A fitted model's guesses for possibly hypothetical materials (not simulated directly)

When Mn1 Ni1 O12 Pa3 U3 (space group Ama2) is calculated with ML-r²SCAN, quasi-harmonic to first order, the mean linear thermal expansion at 300 K by r2SCAN is 8.1 10⁻⁶/K.

When Pd7Au intermetallic (space group Fm-3m) is calculated with ML-DFT-r2SCAN, the mean linear thermal expansion at 300 K is 12.2 ppm/K.

We ran ML-r²SCAN, quasi-harmonic to first order on Ge1 Si7 Zr8 (space group P-1) and found that its mean linear thermal expansion at 300 K by r2SCAN is 7.7 10⁻⁶/K.

We ran ML-DFT-r2SCAN on magnesium platinum germanide (MgPt5Ge) (space group P4/mmm) and found that its mean linear thermal expansion at 300 K is 10.0 ppm/K.

We ran ML-r²SCAN, quasi-harmonic to first order on europium nickel phosphide (EuNi2P) (space group Pnma) and found that its mean linear thermal expansion at 300 K by r2SCAN is 13.2 10⁻⁶/K.

We ran ML-DFT-r2SCAN on mercury gallium sulfide (Hg2Ga2S5) (space group C2) and found that its mean linear thermal expansion at 300 K is 8.7 ppm/K.

When Ca3 Ge3 H4 Sr3 Ti6 (space group P3m1) is calculated with ML-r²SCAN, quasi-harmonic to first order, the mean linear thermal expansion at 300 K by r2SCAN is 11.5 10⁻⁶/K.

We ran ML-r²SCAN+rVV10, quasi-harmonic to first order on K3Cs3Bi2 intermetallic (space group P-3m1) and found that its mean linear thermal expansion at 300 K by r2SCAN is 34.0 10⁻⁶/K.

When Ga4 Hg3 S3 Se9 Zn3 (space group Pc) is calculated with ML-r²SCAN+rVV10, the mean linear thermal expansion at 300 K is 7.4 ppm/K.

We ran ML-r²SCAN, quasi-harmonic to first order on platinum oxide (PtO2) (space group P6_3mc) and found that its mean linear thermal expansion at 300 K by r2SCAN is 6.6 10⁻⁶/K.

When tin rhenium oxide (SnRe2O6) (space group C2/c) is calculated with ML-DFT-r2SCAN, the mean linear thermal expansion at 300 K is 4.1 ppm/K.

We ran ML-r²SCAN, quasi-harmonic to first order on C1 Co3 Ge1 Lu6 (space group I4/mcm) and found that its mean linear thermal expansion at 300 K by r2SCAN is 10.4 10⁻⁶/K.

When chromium silicide (Cr2Si) (space group P31m) is calculated with ML-DFT-r2SCAN, the mean linear thermal expansion at 300 K is 12.6 ppm/K.

We ran ML-r²SCAN, quasi-harmonic to first order on Cr4 Ga1 Li1 O4 S4 (space group R3) and found that its mean linear thermal expansion at 300 K by r2SCAN is 8.1 10⁻⁶/K.

We ran ML-r²SCAN+rVV10 on scandium selenide (ScSe2) (space group Pnma) and found that its mean linear thermal expansion at 300 K is 13.2 ppm/K.

We ran ML-r²SCAN, quasi-harmonic to first order on Re4Ga3 intermetallic (space group I4/mmm) and found that its mean linear thermal expansion at 300 K by r2SCAN is 7.5 10⁻⁶/K.

When Sb4TeSe5 (space group P2/m) is calculated with ML-r²SCAN+rVV10, quasi-harmonic to first order, the mean linear thermal expansion at 300 K by r2SCAN is 18.1 10⁻⁶/K.

When K2 Si1 Te4 Zn1 (space group I-42m) is calculated with ML-r²SCAN+rVV10, quasi-harmonic to first order, the mean linear thermal expansion at 300 K by r2SCAN is 22.7 10⁻⁶/K.

We ran ML-r²SCAN, quasi-harmonic to first order on C4 O4 Pb1 (space group I4_1/amd) and found that its mean linear thermal expansion at 300 K by r2SCAN is 14.4 10⁻⁶/K.

We ran ML-r²SCAN, quasi-harmonic to first order on palladium gallium germanide (Pd4Ga3Ge) (space group Cmmm) and found that its mean linear thermal expansion at 300 K by r2SCAN is 15.9 10⁻⁶/K.

We ran ML-r²SCAN, quasi-harmonic to first order on Al2 Ce1 Os2 Si3 Ti1 (space group Pmmm) and found that its mean linear thermal expansion at 300 K by r2SCAN is 7.5 10⁻⁶/K.

When strontium scandium tantalum oxide (Sr2ScTa3O11) (space group P2/m) is calculated with ML-DFT-r2SCAN, the mean linear thermal expansion at 300 K is 7.1 ppm/K.

When Mg2Sn intermetallic (space group Fm-3m) is calculated with ML-r²SCAN, quasi-harmonic to first order, the mean linear thermal expansion at 300 K by r2SCAN is 15.3 10⁻⁶/K.

When S1 Se2 Te1 Zn4 (space group P-4m2) is calculated with ML-r²SCAN, quasi-harmonic to first order, the mean linear thermal expansion at 300 K by r2SCAN is 8.1 10⁻⁶/K.

When BaZnF4 (space group I41/amd) is calculated with ML-r²SCAN, quasi-harmonic to first order, the mean linear thermal expansion at 300 K by r2SCAN is 10.3 10⁻⁶/K.

When strontium calcium antimonide (SrCa2Sb2) (space group P-3m1) is calculated with ML-r²SCAN+rVV10, the mean linear thermal expansion at 300 K is 12.6 ppm/K.

We ran ML-r²SCAN, quasi-harmonic to first order on Al6 Ge2 Mn3 N3 (space group R3m) and found that its mean linear thermal expansion at 300 K by r2SCAN is 10.9 10⁻⁶/K.

We ran ML-r²SCAN+rVV10, quasi-harmonic to first order on Ag1 Li1 O2 S2 Sc2 (space group P-1) and found that its mean linear thermal expansion at 300 K by r2SCAN is 14.6 10⁻⁶/K.

We ran ML-r²SCAN, quasi-harmonic to first order on titanium palladium rhodium boride (Ti2PdRh4B4) (space group Fmmm) and found that its mean linear thermal expansion at 300 K by r2SCAN is 8.2 10⁻⁶/K.

We ran ML-r²SCAN, quasi-harmonic to first order on LaBeB3O7 (space group Pc) and found that its mean linear thermal expansion at 300 K by r2SCAN is 6.1 10⁻⁶/K.

We ran ML-DFT-r2SCAN on Al4 La1 Mn1 Si8 Y3 (space group R3) and found that its mean linear thermal expansion at 300 K is 11.2 ppm/K.

When Au8 Ge8 K1 Sc6 Sr1 (space group P3m1) is calculated with ML-r²SCAN, quasi-harmonic to first order, the mean linear thermal expansion at 300 K by r2SCAN is 13.4 10⁻⁶/K.